At the ML-r2SCAN level, LaBi2O4Cl (I-4) shows an average phonon wavenumber of 237 1/cm. According to ML-r2SCAN, K3Rh(NO2)6 (R-3m) has an average phonon wavenumber of 499 1/cm. At the ML-r2SCAN level, AgO4Re (#88) shows an average phonon wavenumber of 347 1/cm. At the ML-r2SCAN+U+rVV10 level, F12Li3Na3Ti2 (#113) shows an average phonon wavenumber of 284 1/cm. At the ML-r2SCAN level, Co2Mg3O12Sc4 (#227) shows an average phonon wavenumber of 396 1/cm. At the ML-r2SCAN+rVV10 level, AgGeInTe4 (#82) shows an average phonon wavenumber of 112 1/cm. At the ML-r2SCAN+U level, O12Ti2Y5 (#31) shows an average phonon wavenumber of 333 1/cm. At the ML-r2SCAN level, O8Pd3Zn2 (#12) shows an average phonon wavenumber of 379 1/cm. According to ML-r2SCAN, KMnNaO2 (#36) has an average phonon wavenumber of 243 1/cm. According to ML-r2SCAN, NOTi8 (#156) has an average phonon wavenumber of 278 1/cm. At the ML-r2SCAN level, CdB2Se4 (I-4) shows an average phonon wavenumber of 263 1/cm. According to ML-r2SCAN, Ag2Te3Th (#64) has an average phonon wavenumber of 91 1/cm. At the ML-r2SCAN level, Al2Ca3Ge3O12 garnet shows an average phonon wavenumber of 413 1/cm. At the ML-r2SCAN level, La2Te4S11 (C2/c) shows an average phonon wavenumber of 176 1/cm. At the ML-r2SCAN level, C7Mg2Ti6 (#225) shows an average phonon wavenumber of 414 1/cm. According to ML-r2SCAN, Ag8Cd3S16Si4Zn (#62) has an average phonon wavenumber of 207 1/cm.